These calculated values have been blurred a little, so none is exact

{"compound": "GaN", "space_group": "P63mc", "system": "interstitial Ge atoms in the +4 charge state, wurtzite", "method": "approximate r2SCAN", "remark": "In r2SCAN a form with the displaced host atom further from the guest, or the host further rearranged, lies up to 0.5 eV below the lowest compact form", "migration barrier (within the (0 0 1) plane) [eV]": 1.14}
{"compound": "4H-SiC", "space_group": "P63mc", "system": "Mg_Si-Ti_Si pair", "method": "approximate HSE06", "(-1/-2) level measured from the valence band maximum [eV]": 0.86}
{"compound": "diamond cubic Si", "system": "Ge replacing a Si atom paired with interstitial Na", "method": "approximate HSE06", "binding energy of the pair in charge state +1 [eV]": 0.05}
{"compound": "alpha-SnO", "system": "Y_Sn-V_O pair", "method": "approximate HSE06", "remark": "Y_Sn–v_O(+3) has rearranged away from the named sites", "pair binding energy (Y_Sn(+1) + v_O(+2) → Y_Sn–v_O(+3)) [eV]": -0.2}
{"compound": "alpha-Al2O3", "space_group": "R-3c", "system": "C on O's site next to a vacancy of O", "method": "approximate HSE06", "remark": "the host may rearrange around C_O–v_O(-3); a lower state of C_O–v_O(-3) may be missing", "binding energy (positive if they attract) (Fermi level at the conduction band's bottom) [eV]": 0.31}
{"compound": "ZrO2", "system": "Sn(i) carrying total charge +4, monoclinic", "method": "approximate HSE06", "activation energy for migration (along [1 0 1]) [eV]": 2.32}
{"compound": "bixbyite In2O3", "system": "Zn-on-In substitution with the Zr-on-In substitution as its nearest neighbour", "method": "approximate HSE06", "transition level for +2/+1 relative to the VBM [eV]": 0.19}
{"compound": "MoS2", "space_group": "P63/mmc", "system": "Zn migration by the interstitial mechanism, bulk 2H, charge 0", "method": "approximate r2SCAN", "activation energy for migration (within the (0 0 1) plane) [eV]": 1.06}
{"compound": "zinc-blende GaSb", "system": "Te substituting for Sb next to a missing Sb atom", "method": "approximate HSE06", "remark": "the host may rearrange around Te_Sb–v_Sb(+2); Te_Sb–v_Sb(0) can rearrange into a lower defect; the host may rearrange around Te_Sb–v_Sb(0); Te_Sb–v_Sb can rearrange into a lower defect", "+2/0 level, VBM-referenced [eV]": 0.21}
{"compound": "HfZrO4", "space_group": "Pc", "system": "nearest-neighbour configuration of La at a site normally held by Zr and Sc occupying one Hf site, an ordered alloy", "method": "approximate HSE06", "association energy for La_Zr(0) + Sc_Hf(0) → La_Zr–Sc_Hf(0) [eV]": 1.11}
{"compound": "zinc-blende SiGe", "system": "first-neighbour pair formed by the F interstitial and B on the Si sublattice, an ordered alloy", "method": "approximate HSE06", "remark": "B_Si–F_i can rearrange into a lower defect; B_Si(-1) can rearrange into a lower defect; F_i can rearrange into a lower defect", "pair binding energy (B_Si(-1) + F_i(-1) → B_Si–F_i(-2)) [eV]": -0.84}
{"compound": "ferroelectric orthorhombic HfO2", "system": "Zr in place of one Hf atom paired with an O atom at an interstitial site", "method": "approximate HSE06", "remark": "the host may rearrange around Zr_Hf–O_i(+2)", "energy of the +2/0 transition above the valence band top [eV]": 0.86}
{"compound": "MgO", "space_group": "Fm-3m", "system": "Ge atom at an interstitial site in charge state 0, rock-salt", "method": "approximate r2SCAN", "migration barrier (within the (1 1 1) plane) [eV]": 0.91}
{"compound": "zinc-blende GaAs", "system": "substitutional gallium on the arsenic sublattice paired with oxygen on the arsenic site", "method": "approximate HSE06", "transition level above valence band (+1/0) [eV]": 0.66}
{"compound": "Co", "system": "F in interstitial configuration, hcp", "method": "approximate r2SCAN", "rate-limiting migration barrier (in all three dimensions) [eV]": 0.82}
{"compound": "GeO2", "space_group": "P42/mnm", "system": "F migration by the interstitial mechanism, rutile, charge -1", "method": "approximate r2SCAN", "long-range migration barrier (along [0 0 1]) [eV]": 0.33}
{"compound": "cubic Sc2O3", "space_group": "Ia-3", "system": "complex of Mg at a Sc site and N on the O site", "method": "approximate HSE06", "transition level above valence band (-1/-2) [eV]": 2.62}
{"compound": "wurtzite AlN", "space_group": "P63mc", "system": "Ca substituting for Al beside a Be_Al substitution", "method": "approximate HSE06", "E_C − ε(0/-1) [eV]": 4.52}
{"compound": "HfSiO4", "space_group": "I41/amd", "system": "migration of interstitial Mn, zircon-type, charge +3, unpaired electrons: 4", "method": "approximate r2SCAN", "migration barrier (along [0 0 1]) [eV]": 0.29}
{"compound": "rutile TiO2", "system": "H_i interstitial beside substitutional Al on the Ti sublattice", "method": "approximate HSE06", "remark": "sensitive to the host's soft mode", "binding energy associated with Al_Ti(-1) + H_i(0) → Al_Ti–H_i(-1) [eV]": 0.01}
{"compound": "bixbyite Y2O3", "system": "Si_Y-H_i complex", "method": "approximate HSE06", "binding energy for all-neutral constituents [eV]": 3.43}
{"compound": "beta-Ga2O3", "system": "nearest-neighbor pair of Li on the Ga site and Be on the Ga site", "method": "approximate HSE06", "thermodynamic charge transition level (-1/-2) from the valence band [eV]": 1.93}
{"compound": "YOF", "space_group": "R-3m", "system": "interstitial sulfur diffusion, rhombohedral, charge +2", "method": "approximate r2SCAN", "remark": "In r2SCAN a form with the displaced host atom further from the guest, or the host further rearranged, lies up to 0.6 eV below the lowest compact form; In r2SCAN the search met a form with two or more host atoms on other elements' sites, 2.3 eV under the path's top", "migration barrier (within the (0 0 1) plane) [eV]": 1.45}
{"compound": "Ru", "system": "Zn on Ru moving with a neighbouring V_Ru, hcp", "method": "approximate r2SCAN", "energy barrier for diffusion (excluding formation) (in all three dimensions) [eV]": 2.14}
{"compound": "α-quartz SiO2", "space_group": "P3221", "system": "P on Si's site next to S on O's site", "method": "approximate HSE06", "E(+1/-1) − E_VBM [eV]": 6.35}
{"compound": "fcc Au", "system": "Au-site Re with an adjacent Au vacancy", "method": "approximate r2SCAN", "migration barrier (in all three dimensions) [eV]": 1.38}
{"compound": "germanium", "system": "C_Ge-P_Ge pair", "method": "approximate HSE06", "binding energy (attraction positive) for C_Ge(0) + P_Ge(+1) + e⁻ → C_Ge–P_Ge(0) [eV]": 0.15}
{"compound": "zinc-blende ZnS", "system": "1NN complex of a vacant Zn site with the Zn monovacancy", "method": "approximate HSE06", "remark": "v_Zn–v_Zn can rearrange into a lower defect", "transition level above valence band (-2/-3) [eV]": 2.21}